None of the values below was calculated or measured; each is a machine-learned estimate of what the named method would yield. Some random noise has been added.

Applied to Hf$_{Ge}$–Li$_{Ge}$ in Ge, ML-estimated DFT-HSE06 gives the E$_{bind}$ for neutral defects (energy cost of separating the pair) as 2.6 eV.
ML-estimated DFT-HSE06 predicts the pairing energy (neutral pair from neutral constituents, positive means attraction) for a defect pair of substitutional cadmium and interstitial silver in Ge to be 1.31 eV.
Property: trap binding energy (last interstitial only, all species neutral, positive if trapped); system: Nb at an interstitial site trapped by a monovacancy with four C substituted in its first shell in elemental silicon-I; ML-estimated DFT-HSE06 value: 3.8 eV.
For the Pt(Ge)–Br(Si) center in zinc blende Si₀.₅Ge₀.₅ (F4̄3m, an ordered alloy), the ML-estimated DFT-HSE06 association energy for neutral defects (> 0 is attractive) is about 1.76 eV.
The binding energy E<sub>b</sub> (neutral pair from neutral constituents, positive means attraction) for the vanadium interstitial paired with a tantalum substitutional on silicon in zincblende Si<sub>0.5</sub>Ge<sub>0.5</sub> (F-43m, modeled as an ordered alloy), according to ML-estimated DFT-HSE06, is about 2.0 eV.
Question: For the Se–Sc complex (Se<sub>Si</sub>–Sc<sub>i</sub>) in zinc-blende Si<sub>0.5</sub>Ge<sub>0.5</sub> (F-43m, no. 216, an ordered alloy), what is the binding energy (neutral pair from neutral constituents, isolated defects minus complex) in ML-estimated DFT-HSE06? Answer: about 1.2 eV.
The binding energy E<sub>b</sub> (positive if bound) for neutral defects for the In-Pd pair (In<sub>Ge</sub>–Pd<sub>Si</sub>) in zincblende Si<sub>0.5</sub>Ge<sub>0.5</sub> (an ordered alloy), according to ML-estimated DFT-HSE06, is 0.6 eV.
The ML-estimated DFT-HSE06 data give the association energy (isolated defects minus complex) for neutral defects for Pt on Si's site next to interstitial W in zinc-blende SiGe (F-43m, an ordered alloy) as 1.4 eV.
For the association energy for neutral pair from neutral constituents (isolated defects minus complex) of the N-Ni pair (N(Si)–Ni(i)) in diamond cubic Si, ML-estimated DFT-HSE06 yields 1.4 eV.
For the interstitial trapping energy (energy before capture minus energy after, neutral charge states throughout) for one Nb atom in an interstitial position bound to a monovacancy with four Sn substituted in its first shell in diamond cubic Si (Fd-3m), the ML-estimated DFT-HSE06 value is 1.34 eV.
For the trap binding energy (last interstitial only, all species neutral, positive if trapped) of a vacancy whose nearest neighbours include two S in silicon with an extra Hf atom between lattice sites attached, ML-estimated DFT-HSE06 yields 3.3 eV.
In ML-estimated DFT-HSE06, the E_bind (positive if bound) for neutral defects associated with Fe on Ge's site next to interstitial Ru in zinc-blende SiGe (F-43m, an ordered alloy) is 2.0 eV.
